Crystal; Functional; Remark; Work of separation [J m-2]
P4/nmm SrTiN2(001) on P-4m2 InGaSb2(001) [zincblende (100)]; ML-r²SCAN+rVV10; this method failed a lab check; 0.91
hexagonal carbon(0001) deposited on hexagonal BaAgP(0001); ML-r²SCAN+rVV10; this method failed a lab check; 0.58
cubic MgPd(100) deposited on orthorhombic barium titanate (100); ML-r²SCAN+rVV10; this method failed a lab check; 1.72
cubic lithium sulfide (111) deposited on cubic gallium phosphide (110); ML-r²SCAN+rVV10; this method failed a lab check; 0.33
cubic dititanium carbide (100) deposited on hexagonal InGaO3(11-20); ML-r²SCAN+rVV10; this method failed a lab check; 3.37
cubic sodium selenide (111) deposited on cubic boron arsenide (110), lattice match 2; ML-r²SCAN+rVV10; this method failed a lab check; 0.25
cubic lithium bromide (100) deposited on L12 ScRh3(111); ML-r²SCAN+rVV10; this method failed a lab check; 1.01
P4/nmm BaZrN2(001) on Cmce Bi2TeO6(010); ML-r²SCAN+rVV10; this method failed a lab check; 1.48
orthorhombic FeAl6(001) deposited on fcc aluminum(110); ML-r²SCAN+rVV10; this method failed a lab check; 2.20
hexagonal rhenium(10-10) deposited on PbFCl-type neodymium oxychloride (001); ML-r²SCAN+rVV10; this method failed a lab check; 0.72
α-MoGe2(001) deposited on cubic hafnium oxide (110), lattice match 2; ML-r²SCAN+rVV10; this method failed a lab check; 1.76
bcc sodium(100) deposited on hexagonal AuSn(10-10), lattice match 4; ML-r²SCAN+rVV10; this method failed a lab check; 1.25
trigonal magnesium bromide (0001) deposited on tetragonal silver indium selenide (101); ML-r²SCAN+rVV10; this method failed a lab check; 0.14
cubic scandium trialuminide (110) deposited on hexagonal potassium bismuthide (0001); ML-r²SCAN+rVV10; this method failed a lab check; 0.73
Pm-3m Ca3SnO(110) on Pm-3m BaSnO3(110); ML-r²SCAN+rVV10; this method failed a lab check; 1.78
tetragonal potassium tetrachloroplatinate (111) deposited on rhombohedral alumina(01-12), lattice match 2; ML-r²SCAN+rVV10; this method failed a lab check; 0.49
4H SiC(0001)A on P21/m HfS3(001); ML-r²SCAN+rVV10; this method failed a lab check; 1.63
orthorhombic Sr2In2O5(100) deposited on cubic indium phosphide (110); ML-r²SCAN+rVV10; this method failed a lab check; 2.05
B2 TiTc(100) deposited on hexagonal tungsten disulfide (0001); ML-r²SCAN+rVV10; this method failed a lab check; 1.91
cubic iridium triphosphide (110) deposited on cubic boron phosphide (110), lattice match 2; ML-r²SCAN+rVV10; this method failed a lab check; 2.12
rhombohedral molybdenum disulfide (0001) deposited on monoclinic vanadium tetrasulfide (010); ML-r²SCAN+rVV10; this method failed a lab check; 0.27
rhombohedral Ga3PO7(11-20) deposited on cubic copper niobium sulfide (110); ML-r²SCAN+rVV10; this method failed a lab check; 1.25
Fm-3m CaF2(110) on I4/mmm Ca4Sb2O(001); ML-r²SCAN+rVV10; this method failed a lab check; 0.71
tetragonal barium triselenide (100) deposited on hexagonal ruthenium(0001); ML-r²SCAN+rVV10; this method failed a lab check; 2.54
cubic potassium tantalate (100) deposited on trigonal BaMg2Bi2(0001); ML-r²SCAN+rVV10; this method failed a lab check; 0.70
rhombohedral Bi2Te2S(0001) deposited on CaCu5-type ThIr5(10-10); ML-r²SCAN+rVV10; this method failed a lab check; 1.83
orthorhombic Na2PtO2(011) deposited on trigonal BaMg2As2(0001); ML-r²SCAN+rVV10; this method failed a lab check; 0.97
I-43m Pd16S7(110) on I4/mmm TiGa3(112); ML-r²SCAN+rVV10; this method failed a lab check; 3.04
tetragonal CoPt(100) deposited on perovskite gadolinium scandate (001); ML-r²SCAN+rVV10; this method failed a lab check; 2.08
I4/mmm In(110) on P-3m1 Pr2O2S(01-11); ML-r²SCAN+rVV10; this method failed a lab check; 0.56
hexagonal Mo2GaC(0001) deposited on tetragonal lanthanum oxychloride (001); ML-r²SCAN+rVV10; this method failed a lab check; 0.94
P-3m1 TiTe2(0001) on Pnma Ca3SiO(100); ML-r²SCAN+rVV10; this method failed a lab check; 1.00